# Estimates from a network trained on simulations for known or invented materials (not simulated directly)

Q: What does ML-r2SCAN give for the Mo host with Zr solute at T = 650 K?
A: The Gibbs energy of GB segregation is -0.6 eV.

Task: estimate the ML-r2SCAN result for the Al host with Ta solute at T = 900 K.
Answer: Gibbs energy of GB segregation -0.3 eV

Q: What does ML-r2SCAN give for the Cu host with Tl solute at T = 900 K?
A: The Gibbs energy of GB segregation is -0.7 eV.

Q: What does ML-r2SCAN give for the Ni host with N solute at T = 500 K?
A: The Gibbs energy of GB segregation is -0.9 eV.

Task: estimate the ML-r2SCAN result for the Ni host with La solute at T = 600 K.
Answer: Gibbs energy of GB segregation -2.2 eV

Task: estimate the ML-r2SCAN result for the Mo host with Ti solute at T = 600 K.
Answer: Gibbs energy of GB segregation -0.1 eV

Task: estimate the ML-r2SCAN result for the Co host with La solute at T = 500 K.
Answer: Gibbs energy of GB segregation -2.0 eV

Task: estimate the ML-r2SCAN result for the Cu host with Ga solute at T = 900 K.
Answer: Gibbs energy of GB segregation -0.2 eV